# A fitted model's guesses for possibly hypothetical materials (not simulated directly)

Q: What does ML-r²SCAN+rVV10 give for TiS2 (R3m)?
A: The mean linear thermal expansion at 300 K is 14.6 ppm/K.

Q: What does ML-r2SCAN give for Hf3Be5Ge2N10 (I-42d, #122) (temperature: 300)?
A: The mean lattice thermal conductivity with one isotope of each element at 300 K by the Boltzmann equation in r2SCAN is 13.6 W/(m K).

Q: What does ML-r²SCAN+U give for Sr23ZnNi24O72 (Cm)?
A: The bulk modulus is 92 GPa.

Task: estimate the ML-r2SCAN result for a neutral calcium monovacancy in Ca2TiO4 (I4/mmm, #139) (calcium chemical potential at its upper limit).
Answer: formation energy 8.73 eV